# Surrogate-model predictions for real and hypothetical materials

We ran ML-r2SCAN+rVV10 on the (021) surface of BiTa3Te2 (Cmcm) and found that its work function is 4.25 eV.

We ran ML-r2SCAN+rVV10 on tetragonal Nb5In2 (I4/mmm) and found that its formation energy is -0.07 eV per atom.

We ran ML-r2SCAN+rVV10 with HSE06 band edges on P4/nmm ThOS(001) on Fd-3m Si(111), fit 2 and found that its valence offset (film less substrate) is -1.61 eV.

We ran ML-HSE06 on monoclinic K2UZr2Se6 (C2/m) and found that its predicted band gap is 0.00 eV.

We ran ML-HSE06 on Te on Cl's site in ZnIn2Cl2F2 (C2/m) (remark: further charges may be stable) and found that its transition level above valence band (+1/0) is 0.64 eV.

When cubic HfRhMnAl (F-43m) is calculated with ML-HSE06, the predicted band gap is 0.00 eV.

When Tl(0001)/Nb2O5(111) (B-type pentoxide type) is calculated with ML-r2SCAN+rVV10 with HSE06 band edges, the electron barrier is 0.50 eV.

When the NaSbO3/BaHf0.25Ti0.75O3 heterojunction on LaGaO3(001) is calculated with an ML model of a dielectric-dependent hybrid+SOC (remark: this method failed a lab check), the hole barrier from the first layer into the second is -0.92 eV.

When tetragonal Sr2Au4GaSi3 (P-4m2) is calculated with ML-r2SCAN, the formation energy is -0.54 eV per atom.

When F15H12CoCl6O3 (P-1) is calculated with ML-r2SCAN+rVV10, the mean electron effective mass is 15.4 electron masses.

We ran ML-HSE06 on monoclinic ScGaWO6 (C2/c) and found that its predicted band gap is 4.23 eV.

When monoclinic Cu2ZnGeTeS3 (Cm) is calculated with ML-HSE06, the electronic permittivity is 7.81.